Predictions of a model fitted to DFT (not simulated directly):

When CuZn (110) in contact with HfGeO4 (112) is calculated with ML-r²SCAN+rVV10 with HSE06 band edges, the Schottky barrier Φn is 2.77 eV.